Calculated results with some random noise added

Q: What does approximate HSE06 give for one H atom in an interstitial position directly beside one N atom in an interstitial position in m-HfO2 (remark: H_i–N_i can rearrange into a lower defect)?
A: The E(+2/0) − E_VBM is 2.31 eV.

Task: estimate the approximate HSE06 result for the Ta_Hf-H_i complex in HfZrO4 [Pc] (an ordered alloy).
Answer: thermodynamic -1/-2 level above the valence band 4.81 eV